Surrogate-model predictions

When a complex of interstitial gallium and a sodium interstitial in wurtzite GaN is calculated with ML-predicted HSE06, the binding energy of the +2 complex is -0.15 eV.

When Li on Hf's site next to interstitial Cu in monoclinic HfO2 [P21/c] is calculated with estimated HSE06, the binding energy associated with Li_Hf(0) + Cu_i(+2) → Li_Hf–Cu_i(+2) is 1.44 eV.

We ran surrogate HSE06 on Ca at a Mo site beside C substituting for S in molybdenite (MoS2) [P63/mmc] and found that its binding energy at E_F = mid-gap is 0.67 eV.

When the first-neighbour pair formed by a vacancy on the O sublattice and one W atom in place of a host Ga atom in β-Ga2O3 is calculated with ML-HSE06, the pair binding energy at total charge 0 is 0.46 eV.

When a complex of F occupying one O site and B occupying one In site at nearest-neighbour separation in bixbyite In2O3 [Ia-3] is calculated with estimated HSE06, the binding energy when E_F lies at mid-gap is 0.62 eV.

We ran ML-HSE06 on O at an interstitial site adjacent to Re substituting for Ga in zinc-blende GaAs [F-43m] and found that its energy gain upon Re_Ga(-1) + O_i(0) → Re_Ga–O_i(-1) is 0.24 eV.

We ran ML-HSE06 on the C vacancy beside In in place of one C atom in diamond and found that its stabilization energy of the pair in In_C(-1) + v_C(0) → In_C–v_C(-1) is 9.37 eV.

We ran ML-HSE06 on the 1NN complex of substitutional Fe on the Al site with the Zr_Al substitutional defect in wurtzite AlN [P63mc] and found that its binding energy when E_F lies at the valence band's top is -0.32 eV.

When the P_Si-Fe_i pair in diamond cubic Si [Fd-3m] is calculated with ML-HSE06, the binding energy, neutral complex from neutral partners is 0.01 eV.

We ran estimated HSE06 on the nearest-neighbour configuration of an interstitial Li atom and the Na-on-Si substitution in α-quartz SiO2 and found that its complex binding energy, Na_Si(-3) + Li_i(+1) → Na_Si–Li_i(-2) is 3.35 eV.

When a nearest-neighbor pair of a C atom occupying a Si site and a C atom occupying an O site in zircon, ZrSiO4 is calculated with estimated HSE06, the binding energy associated with C_O(+2) + C_Si(0) → C_O–C_Si(+2) is 3.54 eV.

When a complex of Mo substituting for Zn and a vacant S site in zinc-blende ZnS is calculated with ML-predicted HSE06, the binding energy (positive if they attract) (Fermi level at the valence band's top) is -1.7 eV.

We ran surrogate HSE06 on Li on the Si sublattice as a nearest neighbour of the Al-on-Si substitution in orthorhombic Si2N2O and found that its binding energy (positive if they attract) (Al_Si(-1) + Li_Si(-1) → Al_Si–Li_Si(-2)) is -0.17 eV.

We ran surrogate HSE06 on C replacing an Al atom next to a Cr atom at an interstitial site in α-Al2O3 and found that its binding energy (positive if they attract) (C_Al(+1) + Cr_i(+3) → C_Al–Cr_i(+4)) is 0.41 eV.

We ran ML-estimated HSE06 on the nearest-neighbour pair of Ti on the Hf sublattice and Zr on the Si sublattice in hafnon, HfSiO4 and found that its binding energy of the neutral pair is 0.37 eV.

When Hf substituting for Ti directly beside a single Al atom replacing Ti in anatase TiO2 is calculated with estimated HSE06, the complex binding energy, Al_Ti(-1) + Hf_Ti(0) → Al_Ti–Hf_Ti(-1) is -0.01 eV.

When substitutional copper on the indium sublattice paired with a lithium interstitial in In0.5Ga0.5As, with In and Ga in alternate (001) planes (the real alloy is mostly random) is calculated with ML-estimated HSE06, the binding energy of the complex formed via Cu_In(-2) + Li_i(+1) → Cu_In–Li_i(-1) is 0.86 eV.

We ran ML-HSE06 on the N_O-V_Zr complex in monoclinic ZrO2 [P21/c] and found that its fixed-charge binding energy for N_O(+3) + v_Zr(0) → N_O–v_Zr(+3) is 5.71 eV.

When substitutional phosphorus on the hafnium sublattice beside an I_O substitution in HfZrO4 [Pc] (an ordered alloy) is calculated with ML-HSE06, the fixed-charge binding energy for I_O(+1) + P_Hf(-1) → I_O–P_Hf(0) is 1.57 eV.

When Al on Ge's site next to Zn on Ge's site in diamond-cubic Ge is calculated with surrogate HSE06, the binding energy (positive if they attract) (Fermi level at the conduction band's bottom) is -0.93 eV.

When a single Na interstitial directly beside one Cu atom in place of a host Mg atom in rock-salt MgO is calculated with estimated HSE06, the binding energy for all-neutral constituents is 3.75 eV.

We ran ML-predicted HSE06 on a nearest-neighbor pair of a Ta atom occupying an In site and a Si_P substitution in zinc-blende InP and found that its binding energy (Fermi level at the valence band's top) is 0.91 eV.

When a complex of the B-on-Si substitution and As substituting for C at nearest-neighbour separation in 4H-SiC is calculated with ML-HSE06, the fixed-charge binding energy for As_C(+1) + B_Si(-1) → As_C–B_Si(0) is 1.58 eV.

When Sr on W's site next to a vacancy of W in bulk 2H-WS2 is calculated with surrogate HSE06, the complex binding energy, Sr_W(0) + v_W(-1) → Sr_W–v_W(-1) is 2.58 eV.

When Nb at a Sn site paired with a Li_i interstitial in cassiterite (SnO2) is calculated with surrogate HSE06, the binding energy at E_F = the conduction band's bottom is -0.27 eV.

When Ag on Zn's site next to P on Zn's site in wurtzite ZnO [P63mc] is calculated with ML-HSE06, the binding energy when E_F lies at the conduction band's bottom is 0.87 eV.

We ran ML-predicted HSE06 on a complex of a Be atom occupying a La site and Y replacing a La atom in hexagonal La2O3 and found that its binding energy (attraction positive) for Be_La(+1) + Y_La(0) → Be_La–Y_La(+1) is 0.27 eV.

We ran ML-predicted HSE06 on the Lu_B-O_i pair in bulk hexagonal BN and found that its pair binding energy at total charge +2 is 2.04 eV.

When Sn on the Zn site paired with substitutional Ti on the Ga sublattice in InGaZnO4 [P2/m] (an ordered alloy) is calculated with surrogate HSE06, the binding energy (attraction positive) for Sn_Zn(+1) + Ti_Ga(+1) + e⁻ → Sn_Zn–Ti_Ga(+1) is -0.21 eV.

When Zr on W's site next to interstitial Se in bulk 2H-WSe2 is calculated with estimated HSE06, the charge-neutral pair binding energy is 0.44 eV.

We ran estimated HSE06 on a complex of As substituting for Te and a Cl atom occupying a Te site in zinc-blende ZnTe and found that its binding energy (positive if they attract) (As_Te(-1) + Cl_Te(-1) → As_Te–Cl_Te(-2)) is 0 eV.

We ran ML-HSE06 on a vacant N site beside substitutional Y on the Si sublattice in β-Si3N4 and found that its binding energy for Y_Si(-1) + v_N(+3) → Y_Si–v_N(+2) is 4.15 eV.